This document contains no calculations or measurements, only machine-learned estimates of what each named method would give. Some random noise has been added.

ML-predicted r2SCAN puts the segregation energy per dopant atom for interstitial Sc at the interface between HfMo2 (relaxed from COD 1522747) and SiGe(001) (remark: an idealized interface) at -2.86 eV.
For reference, the ML-predicted r2SCAN interface segregation energy (lowest-energy interface site minus semiconductor bulk site) for the C interstitial placed at the La2Ni3-on-Si(110) interface (remark: an idealized interface) is -2.76 eV.
For one Ag atom in an interstitial position directly beside substitutional Nb on the Ge site in SiGe, ordered as zinc blende (the real alloy is random), the pair stabilization energy (energy saved by combining two neutral defects into a neutral complex) at the ML-predicted HSE06 level of theory is 1.8 eV.
Our ML-predicted HSE06 estimate of the complex binding energy (sum of the two neutral formation energies minus that of the neutral pair) for the C_Te substitutional defect next to As on the Te sublattice in CdTe (F-43m) is -0.1 eV.
